About these data: all values are estimated by a machine-learned model of the named method and are neither calculated nor measured. Some random noise has been added.

The value we adopt for the estimated HSE06 defect-pair binding energy (all species neutral, positive for attraction) of Fe on the La sublattice next to a single C interstitial in LaAlO3 (R-3c) is 4.0 eV.
When Rh(111)/β-gallia-type Ga2O3(100) with Cr impurities at 7.6e14 cm⁻² between film and substrate (remark: not checked against measurements) is treated with estimated r2SCAN, the interfacial work of separation is about 1.7 J/m2.
The entry for interstitial Sc at the interface that Ge(110) forms with La (fcc) (remark: an idealized interface) records the estimated r2SCAN segregation energy per dopant atom as about -3.0 eV.
Evaluating the work of separation after relaxation for TiN(001) on NbB(010) (CrB structure) with O at a dose of 4.8e14 cm^-2 between them (remark: not checked against measurements) with estimated r2SCAN gives 1.1 J/m².
The estimated r2SCAN prediction for the segregation energy per atom (most stable interface position minus a position inside the semiconductor) of Bi occupying one Ge site located at the Ge(111)/PtGe2 (CaCl2 type) boundary (remark: an idealized interface) is about -1.3 eV.
For a system consisting of a single Ga atom replacing Ge at the Ge(001) face beneath a layer of Ag (remark: an idealized interface), the estimated r2SCAN dopant segregation energy (positive if the dopant prefers the semiconductor interior to every interface site) is about -0.1 eV.
With estimated HSE06, the binding energy (neutral pair relative to its separate neutral parts, positive if bound) for Zr at a site normally held by Si next to a single Hf interstitial in silicon is 1.4 eV.
We consider a single W interstitial at an interface site in the TiIr/Si(110) stack (remark: an idealized interface), for which the estimated r2SCAN segregation energy per dopant atom is -2.7 eV.
For the interface segregation energy (lowest-energy interface site minus semiconductor bulk site) of C on a host lattice site at the Ti (hcp)/Si(001) interface (remark: an idealized interface), estimated r2SCAN yields -1.1 eV.
According to estimated r2SCAN, the relaxed work of adhesion for a film of Pt(001) on rutile-type RuO2(101) with O impurities at 9.6e14 cm⁻² at the interface (remark: not checked against measurements) equals about 1.6 J/m².
If you need the defect-defect binding energy for rock-salt MgO containing the Sb-on-O substitution and substitutional F on the O site as nearest neighbours (remark: all defects neutral), estimated HSE06 gives 4.56 eV.
Checked the estimated HSE06 binding energy (separated minus paired, all defects neutral) for HfO2 (P21/c) with a single Ta interstitial sitting right next to substitutional Se on the O site and got 0.48 eV.
Here the minimum segregation energy (interface minus semiconductor interior, at the most favourable site) for an extra Al atom between lattice sites at the interface that Ge(111) forms with Zr2Rh (remark: an idealized interface) is given by estimated r2SCAN as about -2.78 eV.
With estimated r2SCAN+rVV10, the relaxed work of separation (cost per unit area of detaching the film, with the impurity on the more favourable face) for Cu(111) in contact with baddeleyite-type HfO2(-111) across an interface containing 4.6e14 Cl atoms per square centimetre (remark: this method failed a lab check: a work of adhesion's change between two substrates) is 0.55 J/m².
In the case of the Au interstitial where Ba meets SiGe(110) (remark: an idealized interface), the segregation energy (minimum dopant energy over interface sites minus its energy within the semiconductor) from estimated r2SCAN is -3.6 eV.
